Machine-learning estimates for materials that may not exist

Au2PS4 (I-4)
functional: ML-r²SCAN
elastic modulus: 29.9 GPa

Ca₂TiO₄ (Fddd, No. 70), calculated at 300 K
functional: ML-r²SCAN
median group velocity of heat-carrying phonons: 3.48 km/s

Mg₄Sc₃TlTe₂O₁₂ (P3₂21, No. 154)
functional: ML-r²SCAN+SOC
r2SCAN band gap with spin-orbit coupling: 2.05 eV

La₃ScO₆ (R3̄, No. 148)
functional: ML-r²SCAN
electronic band gap at the r2SCAN level without SOC: 4.51 eV

Ba2CaO3 (Immm)
functional: ML-r²SCAN
Fröhlich coupling constant α for holes: 4.6

RbPuP2S7 (P21/c), at 300 K
functional: ML-r²SCAN
cutoff frequency for 90% of the phonon heat transport: 85 cm-1

PdGaSi (F-43m)
functional: ML-r²SCAN
V/N: 16.6 Å³/atom

CaZrF₆ (Fm3̄m, No. 225)
functional: ML-r²SCAN+U+rVV10
estimated minimum direct energy gap: 7.73 eV

La₂Al₁₀Ag₂PdAu (P2/m, No. 10)
functional: ML-r²SCAN
spectral reflectance R(λ) at 550 nm: 59.3 %

H₃LuV₂O₈ (P3̄m1, No. 164)
functional: ML-r²SCAN
energy of the next conduction band above the lowest one: 0.03 eV

tetragonal Co₂B (110) on a cubic HfN (100) substrate
functional: ML-r²SCAN+rVV10
shortest film–substrate distance: 2.10 angstrom

FrAl(NH₂)₄ (P4/n, No. 85)
functional: ML-r²SCAN+rVV10
pressure coefficient of the band gap dE_g/dP: 184 meV/GPa